Crystal & Symmetry & Theory & Result \\
\hline
rhombohedral CuMgBe$_2$AlO$_5$ & R3m & ML-r2SCAN & hole effective mass 3.3 m_0 \\
Na2SrAl4Hf4O16 & Iba2 & ML-r2SCAN & hole effective mass 2.56 m_0 \\
tetragonal Li$_2$LaYF$_8$ & I-4 & ML-r2SCAN & hole effective mass 12.1 m_0 \\
monoclinic C$_{20}$H$_{17}$NO & C2/m & ML-r2SCAN+rVV10 & hole effective mass 8.0 m_0 \\
triclinic AgBr$_2$ & P-1 & ML-r2SCAN+rVV10 & hole effective mass 1.54 m_0 \\
BaY2NiO5 & Immm & ML-r2SCAN+U & hole effective mass 1.66 m_0 \\
monoclinic Ca$_2$Fe$_2$N$_3$ & C2/m & an ML model of a calculation of effective masses (r2SCAN on HSE06's structure, without spin-orbit coupling) & mean hole effective mass m$_h$* 1.64 m_0 \\
trigonal GaScP$_2$Se$_6$ & P-31c & ML-r2SCAN+rVV10 & hole effective mass 1.34 m_0 \\
monoclinic LaAuS$_2$ & C2/m & ML-r2SCAN+rVV10 & hole effective mass 0.87 m_0 \\
monoclinic Fr$_2$Be$_2$Te$_3$ & C2/c & ML-r2SCAN+rVV10 & hole effective mass 1.10 m_0 \\
ScBO3 & P63/mmc & ML-r2SCAN+U & hole effective mass 1.41 m_0 \\
orthorhombic Ba$_3$GeO$_4$ & Pmn2$_1$ & ML-r2SCAN & hole effective mass 1.27 m_0 \\
olivine-type MgCoSiO$_4$ & - & ML-r2SCAN+U & hole effective mass 9.9 m_0 \\
orthorhombic Al$_4$Si$_2$SnGeTe$_{12}$ & Fddd & ML-r2SCAN+rVV10 & hole effective mass 0.88 m_0 \\
triclinic CdPH$_{16}$C$_6$N$_7$O$_8$ & P-1 & ML-r2SCAN+rVV10 & hole effective mass 11.7 m_0 \\
triclinic ZnCr$_2$VO$_6$ & P1 & ML-r2SCAN+U & hole effective mass 5.6 m_0 \\
Cs4Na3Mg3Re2F23 & P1 & ML-r2SCAN & hole effective mass 46 m_0 \\
trigonal KNa$_2$RhH$_6$ & P-3m1 & ML-r2SCAN & hole effective mass 23.1 m_0 \\
triclinic Rb$_3$Pr(PO$_4$)$_2$ & P1 & ML-r2SCAN & hole effective mass 15.2 m_0 \\
monoclinic Na$_2$CaZn$_3$Cu$_4$P$_{18}$ & P2 & ML-r2SCAN & hole effective mass 0.77 m_0 \\
monoclinic HoCuMo$_2$O$_8$ & P2/c & ML-r2SCAN & hole effective mass 3.11 m_0 \\
monoclinic Li$_2$MnV(PO$_4$)$_2$ & C2/c & ML-r2SCAN+U & hole effective mass 13.0 m_0 \\
tetragonal Sr$_5$As$_2$S$_2$ & P-4m2 & ML-r2SCAN & hole effective mass 1.14 m_0 \\
orthorhombic Cs$_2$YBiTe & Pbcm & ML-r2SCAN & hole effective mass 0.95 m_0 \\
trigonal K$_3$CaMn$_2$Cl$_9$ & P-3m1 & ML-r2SCAN+U+rVV10 & hole effective mass 4.6 m_0 \\
monoclinic Cd$_2$Bi$_{10}$Pb$_3$Se$_8$O$_{12}$ & C2/m & ML-r2SCAN & hole effective mass 1.08 m_0 \\
monoclinic Tl$_2$ReBr$_4$Cl$_2$ & C2/m & ML-r2SCAN+rVV10 & hole effective mass 2.51 m_0 \\
monoclinic Ru$_3$I$_7$Br & Cm & ML-r2SCAN+rVV10 & hole effective mass 3.5 m_0 \\
triclinic C₁₀H₁₀Y₂NaO₄ReS₂ & P-1 & ML-r2SCAN+rVV10 & hole effective mass 9.0 m_0 \\
AlV3O9 & C2/c & ML-r2SCAN & hole effective mass 6.8 m_0 \\
trigonal K$_2$IrAgH$_6$ & P-3m1 & ML-r2SCAN & hole effective mass 5.7 m_0 \\
GaTaW8Se3S15 & P-3m1 & ML-r2SCAN & hole effective mass 1.12 m_0 \\